These calculated values have been blurred a little, so none is exact

approximate HSE06 hybrid DFT run on HfO2 (Pca21), N on O's site next to Ta on Hf's site (remark: the host may rearrange around N_O–Ta_Hf(+6); N_O–Ta_Hf(+6) may not be converged; the host may rearrange around N_O(+7); N_O(+7) may not be converged) finished: binding energy (positive if they attract) (Fermi level at the host's own trapped hole's level) = -1.09 eV
approximate r2SCAN meta-GGA run on hexagonal SiC (P6_3mc), Mn interstitial migration, 4H, +1 charge state (remark: The lowest form's or the saddle's largest moves, in the smaller cell and then in HSE06, add up to over 0.8 Å, so HSE06's value is less sure; At the highest saddle the closed shell isn't the lowest electronic state; If the spin changes on the way, to 2 unpaired electrons, the barrier in r2SCAN in the smaller cell could be as low as 3.01 eV; If the spin changes on the way, to 4 unpaired electrons, the barrier in r2SCAN could be as low as 2.41 eV; If the spin changes on the way, to 4 unpaired electrons, the barrier in HSE06 could be as low as 2.28 eV) finished: migration barrier (within the (0 0 1) plane) = 3.43 eV